ML estimates for known or invented materials

SrCr2S4 in Pnma by ML-HSE06 → predicted band gap 2.03 eV
AgCu₃Sb₄ in Cc, No. 9 by ML-HSE06 with spin-orbit coupling → predicted band gap 0.00 eV
AuCeCsTe₃ in Cmcm, No. 63 by ML-HSE06 → predicted band gap 1.01 eV
L21 Ag₂DyIn by ML-HSE06 (remark: 4f levels left out) → predicted band gap 0.00 eV
CsHfLi₃S₄ in P1̄, No. 2 by ML-HSEsol → predicted band gap 4.16 eV
C8H5NO2 in P-1 by ML-HSE06 → predicted band gap 3.01 eV
AuNaSe₂ in P2₁/c, No. 14 by ML-HSE06 → predicted band gap 1.42 eV
Al₂P₄SiZn in I4̄2m, No. 121 by ML-DD-r²SCANH with spin-orbit coupling → predicted band gap 2.35 eV